{"formula": "Ba₂DyTaO₆", "sg": "I4/m", "case": "Va_O (q = 0) defect", "xc": "ML-r2SCAN meta-GGA", "remark": "4f moments left out", "change in net magnetic moment per vacancy [μB]": 0.001}
{"formula": "Y₂AgS", "sg": "Cmcm", "case": "Va_Y (q = 0) defect", "xc": "ML-r²SCAN+rVV10", "change in net magnetic moment per vacancy [μB]": 0.000}
{"formula": "Rb₄V₂O₇", "sg": "P3̄m1", "case": "Va_O (q = 0) defect", "xc": "ML-r²SCAN+rVV10", "change in net magnetic moment per vacancy [μB]": -0.004}
{"formula": "Zn3Ga3NbSi2O14", "sg": "P-1", "case": "neutral O vacancy", "xc": "ML-r2SCAN meta-GGA", "change in net magnetic moment per vacancy [μB]": 0.001}
{"formula": "AgGePS", "sg": "Pca2₁", "case": "Va_Ag (q = 0) defect", "xc": "ML-r2SCAN meta-GGA", "change in net magnetic moment per vacancy [μB]": -0.003}
{"formula": "ThZr4N6", "sg": "C2/m", "case": "neutral N vacancy", "xc": "ML-r2SCAN meta-GGA", "change in net magnetic moment per vacancy [μB]": 0.001}
{"formula": "Mn₂FeIr", "sg": "F4̄3m", "case": "Va_Mn (q = 0) defect", "xc": "ML-r2SCAN meta-GGA", "change in net magnetic moment per vacancy [μB]": 2.381}
{"formula": "Ru3Bi7", "sg": "C2/m", "case": "neutral Ru vacancy", "xc": "ML-r2SCAN meta-GGA", "change in net magnetic moment per vacancy [μB]": 0.005}
{"formula": "Ta₂Al₃Ga₆Fe₄", "sg": "I4/m", "case": "Va_Ta (q = 0) defect", "xc": "ML-r2SCAN meta-GGA", "change in net magnetic moment per vacancy [μB]": 0.028}
{"formula": "Sc₃Zr₂P₄", "sg": "P3̄m1", "case": "Va_P (q = 0) defect", "xc": "ML-r2SCAN meta-GGA", "change in net magnetic moment per vacancy [μB]": 0.003}
{"formula": "BaSnS2", "sg": "R-3m", "case": "neutral S vacancy", "xc": "ML-HSE06+D3", "change in net magnetic moment per vacancy [μB]": -0.001}
{"formula": "Hg2Ta2O7", "sg": "Fd-3m", "case": "neutral O vacancy", "xc": "ML-r²SCANh", "change in net magnetic moment per vacancy [μB]": -0.007}
{"formula": "Sc2Ti2N3", "sg": "C2/m", "case": "neutral N vacancy", "xc": "ML-r2SCAN meta-GGA", "change in net magnetic moment per vacancy [μB]": 0.005}
{"formula": "ScRhGe", "sg": "Pnma", "case": "neutral Rh vacancy", "xc": "ML-r2SCAN meta-GGA", "change in net magnetic moment per vacancy [μB]": -0.002}
{"formula": "MgNi2O4", "sg": "Fd-3m", "case": "neutral O vacancy", "xc": "ML-r2SCAN meta-GGA", "change in net magnetic moment per vacancy [μB]": 1.907}
{"formula": "Ni₉Ir₆Ge₁₀", "sg": "R3̄m", "case": "Va_Ni (q = 0) defect", "xc": "ML-r2SCAN meta-GGA", "change in net magnetic moment per vacancy [μB]": 0.003}
{"formula": "ScTe₂O₆", "sg": "P3̄1m", "case": "Va_O (q = 0) defect", "xc": "ML-r2SCAN meta-GGA", "change in net magnetic moment per vacancy [μB]": -0.002}
{"formula": "YAu6Al4", "sg": "P-6m2", "case": "neutral Al vacancy", "xc": "ML-r2SCAN meta-GGA", "change in net magnetic moment per vacancy [μB]": -0.001}
{"formula": "ZrSb6Pb6O20", "sg": "I-4m2", "case": "neutral O vacancy", "xc": "ML-r2SCAN meta-GGA", "change in net magnetic moment per vacancy [μB]": 0.000}
{"formula": "CaAgGe2", "sg": "Pnma", "case": "neutral Ag vacancy", "xc": "ML-r2SCAN meta-GGA", "change in net magnetic moment per vacancy [μB]": 0.000}
{"formula": "AgZnTlTe₃", "sg": "Cm", "case": "Va_Ag (q = 0) defect", "xc": "ML-r²SCAN+rVV10", "change in net magnetic moment per vacancy [μB]": 0.000}
{"formula": "RbIn₄Al₃As₆Te₂", "sg": "P4̄m2", "case": "Va_Te (q = 0) defect", "xc": "ML-r²SCAN+rVV10", "change in net magnetic moment per vacancy [μB]": 0.001}
{"formula": "MgBi₆Mo₆S₂", "sg": "Pbcm", "case": "Va_Mg (q = 0) defect", "xc": "ML-r²SCAN+rVV10", "change in net magnetic moment per vacancy [μB]": 0.001}
{"formula": "BaTaO3", "sg": "Pnma", "case": "neutral O vacancy", "xc": "ML-r2SCAN meta-GGA", "change in net magnetic moment per vacancy [μB]": 0.002}
{"formula": "ThSi₂O₆", "sg": "P3̄1m", "case": "Va_O (q = 0) defect", "xc": "ML-r2SCAN meta-GGA", "change in net magnetic moment per vacancy [μB]": 0.004}
{"formula": "MgHf₃N", "sg": "Cmcm", "case": "Va_N (q = 0) defect", "xc": "ML-r2SCAN meta-GGA", "change in net magnetic moment per vacancy [μB]": 0.001}
{"formula": "Y₂Bi₄O₉", "sg": "P3̄c1", "case": "Va_O (q = 0) defect", "xc": "ML-r²SCAN+rVV10", "change in net magnetic moment per vacancy [μB]": 0.001}
{"formula": "Mg₂RuO₄", "sg": "I4/mmm", "case": "Va_O (q = 0) defect", "xc": "ML-r2SCAN meta-GGA", "change in net magnetic moment per vacancy [μB]": 0.029}
{"formula": "AgCuMnGaTe4", "sg": "I-4", "case": "neutral Te vacancy", "xc": "ML-HSE06 hybrid DFT", "change in net magnetic moment per vacancy [μB]": 0.258}
{"formula": "BaLu₂O₄", "sg": "Pnma", "case": "Va_O (q = 0) defect", "xc": "ML-r2SCAN meta-GGA", "change in net magnetic moment per vacancy [μB]": 0.002}
{"formula": "As₂Pt₃", "sg": "Immm", "case": "Va_As (q = 0) defect", "xc": "ML-r2SCAN meta-GGA", "change in net magnetic moment per vacancy [μB]": 0.002}
{"formula": "TaO(AsO₄)", "sg": "Pna2₁", "case": "Va_O (q = 0) defect", "xc": "ML-r2SCAN meta-GGA", "change in net magnetic moment per vacancy [μB]": -0.002}